Compound  Symmetry  Method  Imaginary part of the dielectric function at 633 nm
Ba2Ir4Al3Ge  P-4m2  ML-DFT-r2SCAN  20.3